# Surrogate-model predictions for possibly hypothetical materials

[ML-HSE] amorphous Si41Al34Y25 oxynitride with 23% N (remark: a learned potential made the glass): predicted gap with tail states = 4.5 eV
[ML-r²SCAN] Co1 Ti5 V1 Zn1 [Pm-3m]: predicted band gap = 0.0 eV
[ML-r²SCAN] Cu4 Mg3 [I4/mmm], (101) surface: surface energy = 1.2 J/m2
[ML-r²SCAN] AcPd2Zn4 [P42/mnm]: energy of formation = -0.6 eV/atom
[ML-HSE06+SOC] Hg0.4375Zn0.5625S0.625Se0.0625Te0.3125/In0.6875Al0.3125P on GaAs(001) (remark: this method failed a lab check): hole barrier from the first layer into the second = 0.3 eV
[ML-r²SCAN+rVV10] Li(100) [Im-3m] on BaTiO₃(11-20) [R3m], coincidence cell 2 (remark: this method failed a lab check): work of separation = 1.5 J/m²
[ML-r²SCAN+U] Fe3 Mn1 Ni2 O24 V6 [Pnna]: bulk modulus = 99 GPa
[ML-HSE] Ga₁₆Ge₁₀Te₄₄Se₃₀ glass (at.%) (remark: a learned potential made the glass): predicted gap without tail states = 1.5 eV